At the ML-r2SCAN meta-GGA level, V$_9$Zn$_8$In$_2$Sn in P3m1 shows an average acoustic velocity of 3.12 km/s.
At the ML-r2SCAN meta-GGA level, Ca$_2$NiRh$_4$Ge$_3$ in P-4m2 shows an average acoustic velocity of 2.68 km/s.
At the ML-r2SCAN meta-GGA level, TaCo$_{12}$Si$_6$Ni$_4$Ge$_2$W$_3$ in Amm2 shows an average acoustic velocity of 3.70 km/s.
At the ML-r2SCAN meta-GGA level, Cu3SrIrO6 in R-3c shows an average acoustic velocity of 2.54 km/s.
According to ML-r2SCAN meta-GGA, Sc$_7$AsS$_5$ in Cmcm has an average acoustic velocity of 4.24 km/s.
According to ML-r2SCAN meta-GGA, ZrYS2 in P4/mmm has an average acoustic velocity of 3.56 km/s.
At the ML-r2SCAN meta-GGA level, Ag$_2$Au$_3$Zn in R-3m shows an average acoustic velocity of 1.54 km/s.
At the ML-r2SCAN meta-GGA level, Mg$_2$MnSc$_3$S$_8$ in C2/m shows an average acoustic velocity of 3.43 km/s.
At the ML-r2SCAN meta-GGA level, SrDy$_2$S$_4$ in Pnma shows an average acoustic velocity of 2.85 km/s.
At the ML-r2SCAN meta-GGA level, La2AuCu3In4 in P-4m2 shows an average acoustic velocity of 1.96 km/s.
At the ML-r2SCAN meta-GGA level, K3NO4 in Pnma shows an average acoustic velocity of 2.99 km/s.
According to ML-r2SCAN meta-GGA, Ac5Se2 in C2/c has an average acoustic velocity of 1.63 km/s.